ML estimates for materials that may not exist

In (110) (I4/mmm)/AgLaOS (001) (P4/nmm) contact / ML-r²SCAN+rVV10 with HSE06 band edges (remark: this method failed a lab check) / n-SBH: 1.38 eV
Sr3SnO (100) (Pm-3m)/Sr2Sn (001) (Pnma) contact / ML-r²SCAN+rVV10 with HSE06 band edges (remark: this method failed a lab check) / n-SBH: 0.41 eV